Surrogate-model predictions for real and hypothetical materials (not calculations):

Calculations on Sr2Au3CuSn4 in P-4m2 with ML-r2SCAN yield a cell volume per atom of 24.4 Å³ per atom.